Q: What does ML-r²SCAN give for ordered Na0.875Li0.125NO3 (space group R-3)?
A: The formation energy from the elements is -0.96 eV/atom.

Q: What does ML-r²SCAN give for nickel tin telluride (Ni4Sn3Te) (space group R-3)?
A: The Drude plasma frequency is 4.17 eV.

Q: What does ML-r²SCAN give for intermetallic Ca3Ni(101) (space group Pnma)?
A: The surface energy γ is 0.55 J m⁻².

Task: estimate the ML-HSE06 result for GeSi2O6(110) (space group P4_2/mnm) (from the bulk band edges).
Answer: ionisation energy 9.65 eV